{"compound": "orthorhombic MgAlCrS₄", "space_group": "Imma, orthorhombic", "method": "ML-DFT-r2SCAN", "remark": "without LO-TO splitting", "highest zone-center phonon [cm⁻¹]": 413}
{"compound": "FeScTaO5", "space_group": "P-1", "method": "ML-DFT-r2SCAN", "remark": "without LO-TO splitting", "highest zone-center phonon [cm⁻¹]": 813}
{"compound": "HfOS", "space_group": "P21/m", "method": "ML-r2SCAN+rVV10", "remark": "without LO-TO splitting", "highest zone-center phonon [cm⁻¹]": 625}
{"compound": "trigonal K₃Li₄Co₂F₁₃", "space_group": "P3₂, trigonal", "method": "ML-r2SCAN+U", "remark": "without LO-TO splitting", "highest zone-center phonon [cm⁻¹]": 622}
{"compound": "NiInScS3", "space_group": "Cmcm", "method": "ML-DFT-r2SCAN", "remark": "without LO-TO splitting", "highest zone-center phonon [cm⁻¹]": 349}
{"compound": "cubic CrPTe", "space_group": "P2₁3, cubic", "method": "ML-DFT-r2SCAN", "remark": "without LO-TO splitting", "highest zone-center phonon [cm⁻¹]": 337}
{"compound": "C2H5O2N", "space_group": "P31", "method": "ML-DFT-r2SCAN", "remark": "without LO-TO splitting", "highest zone-center phonon [cm⁻¹]": 3343}
{"compound": "triclinic CsSiAsTe", "space_group": "P1̄, triclinic", "method": "ML-DFT-r2SCAN", "remark": "without LO-TO splitting", "highest zone-center phonon [cm⁻¹]": 451}
{"compound": "HoTaN2", "space_group": "P63/mmc", "method": "ML-DFT-r2SCAN", "remark": "without LO-TO splitting", "highest zone-center phonon [cm⁻¹]": 651}
{"compound": "orthorhombic KBSe₂", "space_group": "Pna2₁, orthorhombic", "method": "ML-DFT-r2SCAN", "remark": "without LO-TO splitting", "highest zone-center phonon [cm⁻¹]": 716}
{"compound": "triclinic Er₂CuHf₄O₁₂", "space_group": "P1̄, triclinic", "method": "ML-DFT-r2SCAN", "remark": "without LO-TO splitting", "highest zone-center phonon [cm⁻¹]": 728}
{"compound": "orthorhombic In₂GaN₃", "space_group": "Cmc2₁, orthorhombic", "method": "ML-r2SCANh", "remark": "without LO-TO splitting", "highest zone-center phonon [cm⁻¹]": 665}
{"compound": "orthorhombic ordered Ba₁.₅Ca₀.₅Si", "space_group": "Pmc2₁, orthorhombic", "method": "ML-DFT-r2SCAN", "remark": "without LO-TO splitting", "highest zone-center phonon [cm⁻¹]": 225}
{"compound": "monoclinic Cu₂Mg₂O₃", "space_group": "C2/m, monoclinic", "method": "ML-DFT-r2SCAN", "remark": "without LO-TO splitting", "highest zone-center phonon [cm⁻¹]": 699}
{"compound": "orthorhombic Y₃SbS₂", "space_group": "Pmn2₁, orthorhombic", "method": "ML-r2SCAN+rVV10", "remark": "without LO-TO splitting", "highest zone-center phonon [cm⁻¹]": 290}
{"compound": "triclinic ZnMn₃O₁₀", "space_group": "P1, triclinic", "method": "ML-r2SCAN+U", "remark": "without LO-TO splitting", "highest zone-center phonon [cm⁻¹]": 1322}